{"compound": "K₈Ge₈AsS₈N₇", "space_group": "Cm, #8", "method": "ML-r²SCAN", "average longitudinal optical (LO) phonon energy [meV]": 28}
{"compound": "ordered K₀.₅Na₀.₅B₄H₄", "space_group": "Ama2, #40", "method": "ML-r²SCAN", "average longitudinal optical (LO) phonon energy [meV]": 19}
{"compound": "MgAl2SiO6", "space_group": "Pnma", "method": "ML-r²SCAN", "average longitudinal optical (LO) phonon energy [meV]": 93}
{"compound": "Fe₂Ti₄O₁₁", "space_group": "C2/m, #12", "method": "ML-r²SCAN", "average longitudinal optical (LO) phonon energy [meV]": 82}
{"compound": "ZnSi21Au7C22N9", "space_group": "C2/c", "method": "ML-r²SCAN", "average longitudinal optical (LO) phonon energy [meV]": 63}
{"compound": "NaSc3O5", "space_group": "C2/m", "method": "ML-r²SCAN", "average longitudinal optical (LO) phonon energy [meV]": 72}
{"compound": "MgZrPd2Sb2", "space_group": "I-42d", "method": "ML-r²SCAN", "average longitudinal optical (LO) phonon energy [meV]": 25}
{"compound": "Zn₂Ni(BF₄)₂F₆", "space_group": "P3̄, #147", "method": "ML-r²SCAN+rVV10 and r²SCAN", "average longitudinal optical (LO) phonon energy [meV]": 54}
{"compound": "LuNbO₄", "space_group": "C2/c, #15", "method": "ML-r²SCAN", "average longitudinal optical (LO) phonon energy [meV]": 67}
{"compound": "Hg₃MoO₃F₃", "space_group": "R3, #146", "method": "ML-r²SCAN", "average longitudinal optical (LO) phonon energy [meV]": 32}
{"compound": "Zr₃O₃N₂", "space_group": "Cmcm, #63", "method": "ML-r²SCAN", "average longitudinal optical (LO) phonon energy [meV]": 85}
{"compound": "SrLa2O4", "space_group": "Pnma", "method": "ML-r²SCAN", "average longitudinal optical (LO) phonon energy [meV]": 56}
{"compound": "MgAlO(BO₃)", "space_group": "Pmc2₁, #26", "method": "ML-r²SCAN", "average longitudinal optical (LO) phonon energy [meV]": 87}
{"compound": "Cs2Li2CdGe2O7", "space_group": "Pmn21", "method": "ML-r²SCAN", "average longitudinal optical (LO) phonon energy [meV]": 40}
{"compound": "Sr₂Cd₂As₂Pb₃O₁₅", "space_group": "C2/c, #15", "method": "ML-r²SCAN", "average longitudinal optical (LO) phonon energy [meV]": 47}
{"compound": "BaSr3Tm2Lu4O13", "space_group": "Pnma", "method": "ML-r²SCAN", "average longitudinal optical (LO) phonon energy [meV]": 58}
{"compound": "LiTaIr₂Ru₂O₁₁", "space_group": "P1̄, #2", "method": "ML-r²SCAN", "average longitudinal optical (LO) phonon energy [meV]": 62}
{"compound": "Ag3WO3F3", "space_group": "R3", "method": "ML-r²SCAN", "average longitudinal optical (LO) phonon energy [meV]": 32}
{"compound": "Bi(SO4)F", "space_group": "Pnma", "method": "ML-r²SCAN", "average longitudinal optical (LO) phonon energy [meV]": 47}
{"compound": "BaLa₆Si₃B₆O₂₄F₂", "space_group": "P3m1, #156", "method": "ML-r²SCAN", "average longitudinal optical (LO) phonon energy [meV]": 59}
{"compound": "Cs₃AgP₄O₁₂", "space_group": "P2₁/c, #14", "method": "ML-r²SCAN", "average longitudinal optical (LO) phonon energy [meV]": 31}
{"compound": "Nd₄O₄Se₃", "space_group": "Amm2, #38", "method": "ML-r²SCAN", "average longitudinal optical (LO) phonon energy [meV]": 34}
{"compound": "ordered MgTe₀.₂₅S₀.₇₅", "space_group": "R3̄m, #166", "method": "ML-r²SCAN+rVV10 and r²SCAN", "average longitudinal optical (LO) phonon energy [meV]": 44}
{"compound": "C₂H₉N₄RbO₃S", "space_group": "P1̄, #2", "method": "ML-r²SCAN+rVV10 and r²SCAN", "average longitudinal optical (LO) phonon energy [meV]": 35}
{"compound": "HfGeSe4", "space_group": "Cmc21", "method": "ML-r²SCAN", "average longitudinal optical (LO) phonon energy [meV]": 21}
{"compound": "Hf₃O₃N₂", "space_group": "Cmc2₁, #36", "method": "ML-r²SCAN", "average longitudinal optical (LO) phonon energy [meV]": 80}
{"compound": "Na₉ScMo₆O₂₄", "space_group": "R3̄, #148", "method": "ML-r²SCAN", "average longitudinal optical (LO) phonon energy [meV]": 48}
{"compound": "Cd₃BeS₄", "space_group": "I4̄2m, #121", "method": "ML-r²SCAN", "average longitudinal optical (LO) phonon energy [meV]": 38}
{"compound": "ordered Sr₀.₅Ba₀.₅S", "space_group": "R3̄m, #166", "method": "ML-r²SCAN+rVV10 and r²SCAN", "average longitudinal optical (LO) phonon energy [meV]": 33}
{"compound": "Na₂BiSbS₄", "space_group": "P2₁/m, #11", "method": "ML-r²SCAN", "average longitudinal optical (LO) phonon energy [meV]": 28}
{"compound": "CaLu2V4Cu2O17", "space_group": "R32", "method": "ML-r²SCAN", "average longitudinal optical (LO) phonon energy [meV]": 54}
{"compound": "Sr₂SnO₄", "space_group": "Imma, #74", "method": "ML-r²SCAN", "average longitudinal optical (LO) phonon energy [meV]": 59}